These calculated values have been blurred a little, so none is exact.

Within approximate r2SCAN (VASP, relaxed), the energy of segregation from the bulk for P for Si in plane 3 (site 1, with 4 Si as neighbours) at a contact of amorphous Ti0.33Si0.67 on Si, sample 2 comes to about -0.81 eV.
In this work, the band offset VBM(WSeTe) − VBM(HfSeS) for a HfSeS/WSeTe heterobilayer (remark: unreliable, as it has next to no gap; this method failed a lab check: barrier for holes) at the approximate r2SCAN+rVV10 with HSE06 band edges level is about 1.5 eV.
[approximate HSE06] The (0/+) charge transition level above the VBM for La on Zr's site next to interstitial H in HfZrO4 (Pc, an ordered alloy) is 0.38 eV.
Here the Eb (positive = bound) for (F_O–F_O)²⁺ formed from F_O⁺ + F_O⁺ for the complex formed by a F substitutional on O and a F substitutional on O in sinoite (Si2N2O) is given by approximate HSE06 as -0.8 eV.
In this work, the Ec − EF at the interface for ScPd2Ga on Ge(110) (remark: this method failed its lab check) at the approximate r2SCAN with HSE06 band edges level is 0.12 eV.
Within approximate HSE06, the highest saddle-point energy for solute jumps for diffusion of Si-site Sn via Si vacancies in 3C-SiC (F-43m, singly negative, unpaired electrons: 1) (remark: The final single points moved r2SCAN's barrier by -0.13 eV, so it depends on the k-points, or on which electronic state a run finds; At the lowest form or the saddle a carrier is only weakly bound, and spreads over much of the supercell) comes to about 4.3 eV.
Next is interstitial F at the Al0.25Ga0.75As/GaAs(001) interface (1.56×10¹⁴ cm⁻²), where approximate HSE06 puts the energy at an interstitial site in the interface with respect to the main interfacial site at -0.04 eV.
The ΔE_seg (bulk Ge → interface) that approximate HSE06 assigns to Cl as an interstitial at the interface of GaAs on Ge(110) (1.46×10¹⁴ per cm²) is -0.4 eV.
Checked the approximate HSE06 ΔE_seg (bulk Ge → interface) for GaAs on Ge(110) with Tl incorporated on Ge sites at the interface (1.46×10¹⁴ cm⁻²) and got -0.1 eV.
We report the approximate r²SCAN W_sep (unrelaxed) for a crystalline WAlN2 electrode on amorphous hafnium oxide, interfacial oxygen 2 nm⁻² (remark: a learned potential made the glass) as 3.90 J m-2.
Approximate r2SCAN+rVV10 | a film of tetragonal yttrium disilicide (001) on rhombohedral NaErS2(10-14) (remark: this method failed a lab check: work of separation) | work of separation | about 1.38 J m-2
